Surrogate-model predictions for possibly hypothetical materials (not calculations):

ML-DFT-r2SCAN predicts that LaPdPtNi [Pmmm] has a single-crystal elastic constant C33 of 193 GPa.
ML-DFT-r2SCAN predicts that Ti2NiZn [P4mm] has a degree of transport spin polarisation of 1 %.
ML-DFT-r2SCAN predicts that Zr4Mo [P-1] has a DOS at E_F of 1.09 per eV per atom.
ML-DFT-r2SCAN gives NbPdAs [P21/m] a Debye temperature θ_D of 320 K.
ML-DFT-r2SCAN predicts that Hf5MgAl5InRu6 [P-3m1] has a bulk-to-shear modulus ratio of 2.10.
ML-r2SCAN+rVV10 gives La4N2S3 [C2] a spin-orbit-corrected formation energy per atom of -2.18 eV per atom.
ML-DFT-r2SCAN gives Co2TaNi [P-1] an ε_2 at 3 eV excluding the intraband (Drude) term of 24.6.
ML-r2SCAN+rVV10 gives Ba3SiS5 [I4/mcm] a ΔE(VB1–VB2) of 0.032 eV.